Estimates for ideal, clean interfaces

surrogate r2SCAN+rVV10 predicts that a film of scandium antimonide (100) on zinc gallium telluride (100) (remark: this method failed a lab check: work of separation) has an interfacial work of separation of 0.4 J m⁻².
surrogate r2SCAN+rVV10 gives a film of ruthenium diboride (110) on calcium(111) an interfacial work of separation of 2.7 J m⁻².
surrogate r2SCAN+rVV10 gives a film of dizirconium silicide (001) on titanium diboride (10-12) an interfacial work of separation of 4.4 J m⁻².
surrogate r2SCAN+rVV10 predicts that P6/mmm TiB2(0001) on P-43m Cu3TaS4(110) (remark: this method failed a lab check: work of separation) has an interfacial work of separation of 2.84 J m⁻².
surrogate r2SCAN+rVV10 gives P6/mmm LaZn5(10-10) on I4/mcm Hf2Ge(211) an interfacial work of separation of 2.83 J m⁻².
surrogate r2SCAN+rVV10 predicts that Pnma BaCu2S2(001) on F-43m CdTe(111)B has an interfacial work of separation of 0.8 J m⁻².
surrogate r2SCAN+rVV10 predicts that a film of Pd2B(101) on Zr3GeO8(101) (remark: this method failed a lab check: work of separation) has an interfacial work of separation of 1.69 J m⁻².
surrogate r2SCAN+rVV10 predicts that a film of cadmium silicon arsenide (101) on Cu2CdGeTe4(001) has an interfacial work of separation of 0.57 J m⁻².
surrogate r2SCAN+rVV10 predicts that a film of MgAu(110) on NaInS2(10-14) (remark: this method failed a lab check: work of separation) has an interfacial work of separation of 0.75 J m⁻².
surrogate r2SCAN+rVV10 gives a film of magnesium(0001) on nickel germanide (001) an interfacial work of separation of 1.98 J m⁻².
surrogate r2SCAN+rVV10 gives a film of titanium diselenide (0001) on silicon diselenide (010) (remark: this method failed a lab check: work of separation) an interfacial work of separation of 0.23 J m⁻².
surrogate r2SCAN+rVV10 predicts that a film of indium arsenide (100) on barium indate (100) has an interfacial work of separation of 2.75 J m⁻².
surrogate r2SCAN+rVV10 predicts that a film of Li2CeP2(0001) on Ca2PI(0001) has an interfacial work of separation of 0.2 J m⁻².
surrogate r2SCAN+rVV10 predicts that a film of titanium disilicide (010) [Cmcm] on TaVO5(100) (remark: this method failed a lab check: work of separation) has an interfacial work of separation of 1.06 J m⁻².
surrogate r2SCAN+rVV10 gives Cmcm Pd3Te2(010) on Im-3m V(100) an interfacial work of separation of 3.76 J m⁻².
surrogate r2SCAN+rVV10 predicts that a film of nickel germanide (001) on beryllium sulfide (100) (remark: this method failed a lab check: work of separation) has an interfacial work of separation of 0.88 J m⁻².
surrogate r2SCAN+rVV10 gives a film of lanthanum monosulfide (100) on silver gallium selenide (101) (remark: this method failed a lab check: work of separation) an interfacial work of separation of 1.29 J m⁻².
surrogate r2SCAN+rVV10 predicts that a film of Ba2Nb5O9(001) on potassium zinc fluoride (110) (remark: this method failed a lab check: work of separation) has an interfacial work of separation of 1.03 J m⁻².
surrogate r2SCAN+rVV10 gives a film of iridium monosilicide (101) on thorium diselenide (101) (remark: this method failed a lab check: work of separation) an interfacial work of separation of 0.92 J m⁻².
surrogate r2SCAN+rVV10 gives Cmcm CaAg(010) on P4/mmm MnGa(001) an interfacial work of separation of 1.96 J m⁻².
surrogate r2SCAN+rVV10 gives a film of CsHgF3(110) on cubic carbon(100) an interfacial work of separation of 2.13 J m⁻².
surrogate r2SCAN+rVV10 predicts that a film of SrSn(010) on hexagonal niobium nitride (10-10) has an interfacial work of separation of 1.33 J m⁻².
surrogate r2SCAN+rVV10 predicts that a film of trinickel silicide (100) on α-W(110) has an interfacial work of separation of 5.6 J m⁻².
surrogate r2SCAN+rVV10 gives a film of TiAlN2(001) [rock salt (100)] on ScPdSb(100) (remark: this method failed a lab check: work of separation) an interfacial work of separation of 1.76 J m⁻².
surrogate r2SCAN+rVV10 gives a film of PtCoO2(0001) on TaIr3(110) an interfacial work of separation of 5.96 J m⁻².
surrogate r2SCAN+rVV10 gives a film of tantalum diboride (10-11) on Ta2GaC(0001) an interfacial work of separation of 4.77 J m⁻².
surrogate r2SCAN+rVV10 predicts that a film of indium oxyfluoride (011) on gadolinium vanadate (100) has an interfacial work of separation of 1.34 J m⁻².
surrogate r2SCAN+rVV10 predicts that a film of Mg2PN3(100) on lanthanum chromite (110) has an interfacial work of separation of 1.78 J m⁻².
surrogate r2SCAN+rVV10 gives a film of dicobalt silicide (101) on Nb5B6(010) an interfacial work of separation of 5.18 J m⁻².
surrogate r2SCAN+rVV10 predicts that a film of TmTl(100) on Pd3S(001) has an interfacial work of separation of 4.08 J m⁻².
surrogate r2SCAN+rVV10 gives a film of niobium pentoxide (001) on Li2CeP2(10-11) an interfacial work of separation of 0.56 J m⁻².
surrogate r2SCAN+rVV10 predicts that a film of SnF3(111) on cubic hafnium oxide (111) has an interfacial work of separation of 0.51 J m⁻².